Estimates, from a fitted model

For each compound: ML-estimated forbidden gap [eV]; ML-estimated thermal conductivity [W/(m K)]; ML-estimated bulk modulus B [GPa]; ML-estimated volume per atom [Å³]; ML-estimated Debye temperature [K]
SnHgSrSe4 is 2.1, 0.52, 32.4, 29.0, 170
Hg3.36Ni0.64N is 0.60, 7.3, 61, 19.74, 130
ErYbO3 is 4.5, 3.73, 157, 13.48, 400
Tl1.8Cs0.2TeI6 (P2_1/c, #14) is 1.5, 0.394, 14.4, 41.3, 100
NdTaN2O is 2.0, 4.13, 204, 12.85, 440
CuSbSCl2 is 1.7, 0.95, 35.3, 22.1, 230
BeNaP is 2.1, 14.6, 48.5, 17.20, 520
LiNaS (Pnma, #62) is 4.1, 3.72, 36.3, 17.80, 440
Nb2BaAs2O11 is 3.4, 2.09, 54, 14.54, 380
Mg3P0.03Sb0.97N is 1.0, 3.94, 80, 16.54, 470
Cs0.95Rb0.05NdCdTe3 is 1.8, 0.65, 18.9, 38.2, 140
AgIn5O8 is 2.8, 6.6, 160, 13.26, 370
Ba4Cu2S4Cl5 is 2.2, 0.94, 37.5, 25.7, 230
Ca0.92Ba0.08Mn2P2 is 0.8, 4.25, 61, 19.45, 360
AgGa0.8In0.2Al4S8 is 3.3, 1.38, 46.2, 21.6, 320
AgIn0.95Ga0.05Te2 is 1.0, 1.45, 35.3, 32.6, 160
InHgSbS is 0.42, 1.36, 50, 29.0, 170
Dy6Ba0.2Mg0.8Si2Se14 is 2.0, 0.75, 61, 24.0, 230
Mo2Se0.97O0.03S3 is 1.8, 35.1, 54, 18.22, 300
RbGaCo0.1Te1.9 is 1.3, 0.81, 18.1, 35.1, 140
Ba0.335Pd0.335Se2 is 1.2, 1.03, 29.5, 27.0, 180
RbLuBr4O12 is 5.1, 1.17, 24.3, 16.50, 220
BaNd0.6La0.4NaSe3 is 2.7, 1.12, 38.6, 29.6, 210
Nd2Zr1.5Ti0.5O7 is 3.9, 1.49, 165, 13.40, 500
SnIn2S3 is 1.2, 2.45, 42.6, 23.3, 220
CdLa2Se4 is 1.9, 1.25, 60, 27.9, 200
Cs0.8Rb0.2HS is 4.2, 0.78, 13.6, 26.8, 150
Al0.85Sb1.15Se0.03 is 0.9, 3.69, 51, 28.3, 260
ZnLiCsO2 is 4.2, 1.87, 56, 15.36, 310
LaYS1.8Te1.2 is 1.7, 1.52, 57, 28.2, 230
Al4SnSe4O4 is 2.6, 2.30, 43.5, 20.0, 310
SnCrTe3 is 0.20, 1.20, 33.2, 28.8, 180